These calculated values have been blurred a little, so none is exact

Q: What does approximate HSE06 give for In on Hf's site next to Lu on Hf's site in monoclinic HfO2 (space group P21/c) (remark: the host may rearrange around In_Hf–Lu_Hf(0); the host may rearrange around In_Hf(+1))?
A: The E_b (Fermi level at the host's own trapped hole's level, positive = bound) is 1.38 eV.